Estimated by a model fitted to DFT

When cubic AcH₂ (111) covered by fcc Cu (111) is calculated with estimated r2SCAN+rVV10, the ideal work of separation is 2 J/m^2.
When tetragonal CuAl₂ (110) covered by monoclinic MoO₂ (100) is calculated with estimated r2SCAN+rVV10, the ideal work of separation is 2.2 J/m^2.